LaZn on amorphous ZrO2; ML-DFT-r2SCAN (remark: a learned potential made the glass); unrelaxed W_ad 3.42 J/m^2
interface between crystalline Zr₃TiN₄ and SiO₂; ML-DFT-r2SCAN (remark: a learned potential made the glass); unrelaxed W_ad 1.23 J/m^2
interface between Sb₃Ir and Al₂O₃; ML-DFT-r2SCAN (remark: a learned potential made the glass); unrelaxed W_ad 0.19 J/m^2
interface between Ta₃Os and Al₂O₃, with 4.5 interfacial O atoms per nm²; ML-DFT-r2SCAN (remark: a learned potential made the glass); unrelaxed W_ad 2.60 J/m^2
interface between Ir₃Co and SiO₂; ML-DFT-r2SCAN (remark: a learned potential made the glass); unrelaxed W_ad 0.66 J/m^2
interface between crystalline Nb₃WC₄ and HfO₂; ML-DFT-r2SCAN (remark: a learned potential made the glass); unrelaxed W_ad 1.57 J/m^2
interface between crystalline WZr and ZrO₂; ML-DFT-r2SCAN (remark: a learned potential made the glass); unrelaxed W_ad 4.07 J/m^2
interface between TiNi and HfSiO₄, with 7 interfacial O atoms per nm²; ML-DFT-r2SCAN (remark: a learned potential made the glass); unrelaxed W_ad 2.34 J/m^2
interface between ReV and Al₂O₃; ML-DFT-r2SCAN (remark: a learned potential made the glass); unrelaxed W_ad 2.67 J/m^2
interface between Al and ZrO₂; ML-DFT-r2SCAN (remark: a learned potential made the glass); unrelaxed W_ad 2.11 J/m^2
interface between Cr₃Fe and Al₂O₃; ML-DFT-r2SCAN (remark: a learned potential made the glass); unrelaxed W_ad 2.46 J/m^2
largely disordered Mg on amorphous Al2O3 with 7 O/nm² between them; ML-DFT-r2SCAN (remark: a learned potential made the glass); unrelaxed W_ad 2.93 J/m^2
interface between Tc₃Ag and HfO₂; ML-DFT-r2SCAN (remark: a learned potential made the glass); unrelaxed W_ad 1.21 J/m^2
crystalline Ir3RuN4 on amorphous Al2O3 with 4.5 O/nm² between them; ML-DFT-r2SCAN (remark: a learned potential made the glass); unrelaxed W_ad 2.32 J/m^2
interface between crystalline Zr₃WN₄ and ZrO₂, with 2 interfacial O atoms per nm²; ML-DFT-r2SCAN (remark: a learned potential made the glass); unrelaxed W_ad 4.67 J/m^2
interface between Ga₃Cu and HfO₂; ML-DFT-r2SCAN (remark: a learned potential made the glass); unrelaxed W_ad 0.77 J/m^2